We used a machine-learned model to estimate what the named method would give for every value below; these are not calculations or measurements. Some random noise has been added.

Going by ML-estimated r²SCAN+rVV10, the separation energy per unit area (after relaxation, impurity kept on the side that minimizes the energy) for Au(001) deposited over C impurities at 9.7e14 cm⁻² on V-ended VB2(0001) (aluminium diboride type) (remark: this method has passed no lab check, and failed one on pairs that react) should be about 1.6 J/m2.
In the case of a defect pair of a Li dopant on a Si site and Au in an interstitial position in zincblende Si0.5Ge0.5 (ordered alloy), the E_bind (positive = bound) for neutral pair from neutral constituents from ML-estimated HSE06 is 3.4 eV.
The ML-estimated HSE06 prediction for the binding energy of the complex (positive means attraction) for neutral pair from neutral constituents of the hydrogen–tantalum complex (H_C–Taᵢ) in 4H-silicon carbide (P6₃mc, hexagonal) is 5.09 eV.
ML-estimated r²SCAN+rVV10 impurity-modified work of separation for a film of Pb(001) on Ti2N(111) (anti-rutile type) with Si impurities at 1.0e15 cm⁻² at the interface (remark: this method has passed no lab check, and failed one on pairs that react): 0.70 J/m2.
ML-estimated r²SCAN+rVV10 | the interface between Au(001) and Hf-ended SrHfO3(101) (orthorhombic perovskite type) containing Cr at 12.1 atoms per nm² (remark: this method failed a lab check: a work of adhesion's change between two substrates) | film-substrate work of separation (including relaxation, with the impurity remaining on the surface where it is more stable) | 1.9 J/m2
We report the ML-estimated r²SCAN segregation energy (best interface site versus semiconductor bulk, negative values favour pile-up) for substitutional Al sitting between the Nb4N5 film and the Si(100) surface (remark: an idealized interface) as -0.94 eV.
In the ML-estimated r²SCAN+rVV10 description of Na(110)/B-ended MoB2(0001) (rhombohedral MoB2 type) with Mn at a coverage of 0.17 ML between film and substrate (remark: this method has passed no lab check, and failed one on pairs that react), the work of separation after relaxation is 2.0 J/m2.
The ML-estimated HSE06 interstitial binding energy (relative to the existing neutral cluster and a distant neutral interstitial, positive if bound) for one Pd atom in an interstitial position trapped by a cluster of two Bi substituted next to a vacancy in α-Ge is about 2.1 eV.
Our ML-estimated r²SCAN estimate of the relaxed work of separation for the Tl(0001)-on-PtCoO2(11-20) (delafossite type) interface carrying a sheet density of 1.4e15 H atoms per cm² (remark: not checked against measurements) is 0.74 J/m2.
ML-estimated HSE06 | the H interstitial bound to the N2V cluster in diamond-cubic Ge (Fd-3m) | interstitial detachment energy (cost of moving the added interstitial far from the cluster, all species neutral) | about 2.57 eV
The value we adopt for the ML-estimated r²SCAN segregation energy of the F interstitial sitting between the Sc5Si3 film and the SiGe(100) surface (remark: an idealized interface) is -1.5 eV.
We consider a complex of substitutional rhenium and sodium in an interstitial position in Ge, for which the ML-estimated HSE06 binding energy (positive if they attract) (between neutral defects) is 1.2 eV.
As for a complex of one Cd atom in place of a host Mo atom and a single Li atom replacing Mo at nearest-neighbour separation in 1L MoSe2, the pair binding energy (energy of the isolated neutral defects minus that of the neutral pair) with ML-estimated HSE06 comes out at 0.7 eV.
We report the ML-estimated r²SCAN relaxed adhesion energy (work per area to split the interface, minimized over which surface keeps the impurity) for Al-ended Ti2AlN(0001) (211 MAX type) covered first with 2.2 Si atoms per square nanometre and then with Ag(001) (remark: not checked against measurements) as 2.0 J/m2.
Modelling an interface between NiP (relaxed from COD 1537574) and Si(110) containing an extra Sc atom between lattice sites (remark: an idealized interface) with ML-estimated r²SCAN, one finds that the minimum segregation energy (interface minus semiconductor interior, at the most favourable site) is about -2.84 eV.
For Al at a substitutional site complexed with Ga at a substitutional site (AlGe–GaGe) in germanium, the binding energy Eb for neutral defects (> 0 is attractive) expected from ML-estimated HSE06 is -0.28 eV.
